{"compound": "Cd2TaSe6", "space_group": "C2/m", "method": "ML-r2SCAN+rVV10", "characteristic Debye temperature Θ [K]": 169}
{"compound": "Zr2Zn2Sn", "space_group": "Cmmm", "method": "ML-r2SCAN", "characteristic Debye temperature Θ [K]": 357}
{"compound": "CaIrAuGe2", "space_group": "I-4m2, no. 119", "method": "ML-r2SCAN", "characteristic Debye temperature Θ [K]": 205}
{"compound": "Pd2Sr", "space_group": "P63/mmc, no. 194", "method": "ML-r2SCAN", "characteristic Debye temperature Θ [K]": 241}
{"compound": "Li2MnHfO4", "space_group": "I-4m2", "method": "ML-r2SCAN", "characteristic Debye temperature Θ [K]": 536}
{"compound": "Sc3VGe4", "space_group": "P4mm, no. 99", "method": "ML-r2SCAN", "characteristic Debye temperature Θ [K]": 432}
{"compound": "C12H32Cl2MgN4O6", "space_group": "P-1, no. 2", "method": "ML-r2SCAN", "characteristic Debye temperature Θ [K]": 339}
{"compound": "Hf10Ge7", "space_group": "P-31m, no. 162", "method": "ML-r2SCAN", "characteristic Debye temperature Θ [K]": 329}
{"compound": "Zr5Al3Ge7N6", "space_group": "Cmmm, no. 65", "method": "ML-r2SCAN", "characteristic Debye temperature Θ [K]": 521}
{"compound": "ScMoGa6", "space_group": "P4/mmm", "method": "ML-r2SCAN", "characteristic Debye temperature Θ [K]": 418}
{"compound": "CsYBaTe3", "space_group": "C2/c, no. 15", "method": "ML-r2SCAN+rVV10", "characteristic Debye temperature Θ [K]": 152}
{"compound": "BiTiO4", "space_group": "Cmmm, no. 65", "method": "ML-r2SCAN", "characteristic Debye temperature Θ [K]": 476}
{"compound": "ScY3Zn4", "space_group": "R-3m, no. 166", "method": "ML-r2SCAN", "characteristic Debye temperature Θ [K]": 321}
{"compound": "Gd2TeS2", "space_group": "P-3m1, no. 164", "method": "ML-r2SCAN", "characteristic Debye temperature Θ [K]": 229}
{"compound": "lanthanum oxide hydroxide", "space_group": "C2, no. 5", "method": "ML-r2SCAN", "characteristic Debye temperature Θ [K]": 349}
{"compound": "Cu(NH3)2Br", "space_group": "C2/c", "method": "ML-r2SCAN+rVV10", "characteristic Debye temperature Θ [K]": 226}